A fitted model's guesses for materials that may not exist (not first-principles results):

Task: estimate the ML-r2SCAN result for Ca6Mg3Sn4Ge2Sb9 [P1].
Answer: ωp 2.18 eV

Task: estimate the ML-HSE06 result for Ca3MoN4 [I-42m].
Answer: clamped-ion dielectric permittivity ε(∞) 4.82

Task: estimate the ML-r2SCAN+rVV10 result for NaSc36Sn32Te8 [P3m1].
Answer: formation enthalpy -0.85 eV per atom

Q: What does ML-HSE06+SOC give for the InxGa1−xAs (x = 0.875)–MgS1−xSex (x = 0.9375) heterointerface on a (001) In0.875Al0.125As substrate (remark: this method failed a lab check)?
A: The conduction band lineup (MgS0.0625Se0.9375 measured from In0.875Ga0.125As) is 1.31 eV.